Q: What does ML-r2SCAN give for Al5Cu3Y2 (Ibam, orthorhombic)?
A: The formation energy is -0.5 eV/atom.

Task: estimate the ML-r2SCAN result for PdAg4Au7 (P-3m1).
Answer: formation energy -0.1 eV/atom

Task: estimate the ML-r2SCAN+U result for CoTlF3 (Pm-3m, cubic).
Answer: formation energy -2.2 eV/atom

Q: What does ML-r2SCAN give for ordered Mg0.8Zn0.2Se (Cmc2_1, orthorhombic)?
A: The formation energy is -1.3 eV/atom.

Task: estimate the ML-r2SCAN result for Mg5LaGe2 (Immm, orthorhombic).
Answer: formation energy -0.4 eV/atom

Task: estimate the ML-HSE06 result for In4CdBaSe8 (Fddd, orthorhombic).
Answer: formation energy -0.9 eV/atom

Q: What does ML-r2SCAN give for Sr2Y2Sb3 (I-4)?
A: The formation energy is -1.2 eV/atom.

Q: What does ML-r2SCAN give for Rh5La2B2Sb (P4/mbm, tetragonal)?
A: The formation energy is -0.7 eV/atom.

Q: What does ML-r2SCAN give for Ti4NbRu5 (P4/mmm)?
A: The formation energy is -0.7 eV/atom.

Task: estimate the ML-r2SCAN+rVV10 result for Co2BPSe6 (P63/m).
Answer: formation energy -0.2 eV/atom

Q: What does ML-r2SCAN give for Ca15La (P4/mmm, tetragonal)?
A: The formation energy is 0.0 eV/atom.

Q: What does ML-r2SCAN give for SnZnRbCs (Ama2, orthorhombic)?
A: The formation energy is -0.2 eV/atom.